# A fitted model's guesses for known or invented materials

We ran ML-r2SCAN+rVV10 on non-crystalline La0.45In0.34Te0.21 (remark: a learned potential made the glass) and found that its E_form is -0.82 eV per atom.
We ran ML-r2SCAN+rVV10 on non-crystalline Ge0.06Te0.05Se0.89 (remark: a learned potential made the glass) and found that its E_form is 0.05 eV per atom.